Surrogate-model predictions (not calculations):

| Compound | Space group | Case | Theory | Constant-volume heat capacity [MJ/(m³ K)] |
|---|---|---|---|---|
| Na2HfF6 (sodium hexafluorohafnate) | P-62m | at 300 K | ML-r²SCAN | 3.0 |
| CaVO2(PO4) | P21/c | at 300 K | ML-r²SCAN | 2.3 |
| CsTmSiS4 | P212121 | at 300 K | ML-r²SCAN+rVV10 | 1.4 |
| KSr3YO6 | P-1 | at 300 K | ML-r²SCAN | 2.2 |
| KScH2As2O8 | C2/c | at 300 K | ML-r²SCAN | 2.1 |
| BaMg3Ga6O14 | Fd-3m | at 300 K | ML-r²SCAN | 2.9 |
| Rb3TiF6 | P-1 | at 300 K | ML-r²SCAN+U | 2.0 |
| Si4TeS7 | Pnnm | at 300 K | ML-r²SCAN+rVV10 | 1.3 |
| NaEr(PO4)F | C2/m | at 300 K | ML-r²SCAN | 2.5 |
| Mg4Nb2Sn6O21 | C2/m | at 300 K | ML-r²SCAN | 2.5 |
| Gd6SeO12 | R-3 | at 300 K | ML-r²SCAN | 2.4 |
| TlTaOBr4 | C2 | at 300 K | ML-r²SCAN+rVV10 | 1.4 |